A fitted model's guesses for known or invented materials

ML-r²SCAN with HSE06's shift predicts that amorphous Ge49Sb10As13Te28 (remark: a learned potential made the glass; this method failed a lab check) has an estimated Tauc gap of 0.32 eV.

ML-r²SCAN with HSE06's shift gives amorphous Bi$_2$O$_3$-La$_2$O$_3$-GeO$_2$-Al$_2$O$_3$ (25 mol% Bi$_2$O$_3$, 23.4 mol% La$_2$O$_3$ and 12.9 mol% Al$_2$O$_3$, balance GeO$_2$) (remark: a learned potential made the glass; this method failed a lab check) an estimated Tauc gap of 3.84 eV.

ML-r²SCAN with HSE06's shift predicts that amorphous ZrO$_2$-P$_2$O$_5$ (32.5 mol% P$_2$O$_5$, balance ZrO$_2$) (remark: a learned potential made the glass; this method failed a lab check) has an estimated Tauc gap of 5.60 eV.

ML-r²SCAN with HSE06's shift gives amorphous Te$_{55}$S$_{18}$Ta$_{15}$P$_{12}$ (remark: a learned potential made the glass; this method failed a lab check) an estimated Tauc gap of 0.87 eV.

ML-r²SCAN with HSE06's shift predicts that amorphous Ni88La12 oxynitride with 66% N (remark: a learned potential made the glass; this method failed a lab check) has an estimated Tauc gap of 2.73 eV.

ML-r²SCAN with HSE06's shift predicts that amorphous S$_{87}$Ga$_{13}$ (remark: a learned potential made the glass; this method failed a lab check) has an estimated Tauc gap of 2.08 eV.

ML-r²SCAN with HSE06's shift predicts that amorphous Sb27Te57Se16 (remark: a learned potential made the glass; this method failed a lab check) has an estimated Tauc gap of 0.63 eV.

ML-r²SCAN with HSE06's shift predicts that amorphous B$_2$O$_3$-SiO$_2$ (43.8 mol% SiO$_2$, balance B$_2$O$_3$) (remark: a learned potential made the glass; this method failed a lab check) has an estimated Tauc gap of 8.08 eV.

ML-r²SCAN with HSE06's shift gives amorphous Si$_{0.91}$Zr$_{0.09}$O$_x$N$_y$ (N/(N+O) = 0.2) (remark: a learned potential made the glass; this method failed a lab check) an estimated Tauc gap of 4.67 eV.

ML-r²SCAN with HSE06's shift gives amorphous Ge37Al33S30 oxynitride with 80% N (remark: a learned potential made the glass; this method failed a lab check) an estimated Tauc gap of 3.69 eV.

ML-r²SCAN with HSE06's shift gives amorphous SiO$_2$-B$_2$O$_3$-Ta$_2$O$_5$-Al$_2$O$_3$ (20.4 mol% B$_2$O$_3$, 11.3 mol% Ta$_2$O$_5$ and 9.2 mol% Al$_2$O$_3$, balance SiO$_2$) (remark: a learned potential made the glass; this method failed a lab check) an estimated Tauc gap of 5.39 eV.

ML-r²SCAN with HSE06's shift predicts that amorphous Se$_{44}$Te$_{30}$Ge$_{26}$ (remark: a learned potential made the glass; this method failed a lab check) has an estimated Tauc gap of 1.04 eV.

ML-r²SCAN with HSE06's shift predicts that amorphous Al52La33Mo15 oxide (remark: a learned potential made the glass; this method failed a lab check) has an estimated Tauc gap of 4.20 eV.

ML-r²SCAN with HSE06's shift gives amorphous Se$_{44}$Zr$_{39}$La$_{17}$ (remark: a learned potential made the glass; this method failed a lab check) an estimated Tauc gap of 2.59 eV.

ML-r²SCAN with HSE06's shift gives amorphous Sr51Si34Nb15 oxide (remark: a learned potential made the glass; this method failed a lab check) an estimated Tauc gap of 4.92 eV.

ML-r²SCAN with HSE06's shift gives amorphous Te$_{58}$Si$_{33}$S$_9$ (remark: a learned potential made the glass; this method failed a lab check) an estimated Tauc gap of 1.23 eV.

ML-r²SCAN with HSE06's shift predicts that amorphous Zr$_{0.61}$Ti$_{0.2}$Si$_{0.19}$O$_2$ (remark: a learned potential made the glass; this method failed a lab check) has an estimated Tauc gap of 4.48 eV.

ML-r²SCAN with HSE06's shift predicts that amorphous SiO$_2$-K$_2$O-ZrO$_2$ (17 mol% K$_2$O and 15.2 mol% ZrO$_2$, balance SiO$_2$) (remark: a learned potential made the glass; this method failed a lab check) has an estimated Tauc gap of 5.86 eV.

ML-r²SCAN with HSE06's shift predicts that amorphous S$_{38}$Se$_{35}$As$_{27}$ (remark: a learned potential made the glass; this method failed a lab check) has an estimated Tauc gap of 1.78 eV.

ML-r²SCAN with HSE06's shift gives amorphous Al$_2$O$_3$-La$_2$O$_3$-TiO$_2$ (36.1 mol% TiO$_2$ and 23 mol% La$_2$O$_3$, balance Al$_2$O$_3$) (remark: a learned potential made the glass; this method failed a lab check) an estimated Tauc gap of 4.64 eV.

ML-r²SCAN with HSE06's shift predicts that amorphous Al$_2$O$_3$-PbO (31.9 mol% PbO, balance Al$_2$O$_3$) (remark: a learned potential made the glass; this method failed a lab check) has an estimated Tauc gap of 4.14 eV.

ML-r²SCAN with HSE06's shift predicts that amorphous Si$_{0.7}$Zr$_{0.3}$O$_x$N$_y$ (N/(N+O) = 0.73) (remark: a learned potential made the glass; this method failed a lab check) has an estimated Tauc gap of 3.49 eV.

ML-r²SCAN with HSE06's shift predicts that amorphous Si68Al25Fe7 oxynitride with 50% N (remark: a learned potential made the glass; this method failed a lab check) has an estimated Tauc gap of 4.30 eV.

ML-r²SCAN with HSE06's shift gives amorphous SiO$_2$/Al$_2$O$_3$-doped HfO$_2$ (18.7 mol% SiO$_2$ and 3.6 mol% Al$_2$O$_3$) (remark: a learned potential made the glass; this method failed a lab check) an estimated Tauc gap of 5.67 eV.